Estimated by a model fitted to DFT

| compound | method | W_sep [J m-2] |
|---|---|---|
| tetragonal Ca4Sb2O(001) covered by orthorhombic KAs(001) | estimated r2SCAN+rVV10 | 0.5 |
| cubic LuRh2(110) covered by tetragonal Sn(110) | estimated r2SCAN+rVV10 | 3 |
| P-3m1 NiTe2(0001) on I4/m Hf5Te4(110) | estimated r2SCAN+rVV10 | 0.9 |
| cubic BaTe(100) covered by cubic Rb2O(110) | estimated r2SCAN+rVV10 | 0.6 |